Estimates from a network trained on simulations (not calculations)

[ML-DFT (r2SCAN)] Sc₂Mg₃Si₃O₁₂ in Ia-3d (remark: without LO-TO splitting): highest Γ-point phonon frequency = 1012 cm⁻¹
[ML-DFT (r2SCAN)] ZnMg₂Te₂S in C2/c (remark: without LO-TO splitting): highest Γ-point phonon frequency = 347 cm⁻¹